Estimates from a network trained on simulations for possibly hypothetical materials (not first-principles results):

Within ML-r2SCAN, Ga2Ni2InBa in P-3m1, trigonal is found to have an absorption of a small sphere in water (400 to 700 nm) of 20.1 μm²/μm³.
Within ML-r2SCAN, Y6Sc2Al19Ir5 in P2/m is found to have a reflectance (550 nm) of 52.1 %.